# Output of a DFT surrogate for known or invented materials

With ML-hybrid DFT (HSE06), we obtain for a zinc antisite on the selenium site in Mg1 Se4 Zn3 (I-42m) (remark: further charges may be stable) a transition level above valence band (+1/0) of 1.73 eV.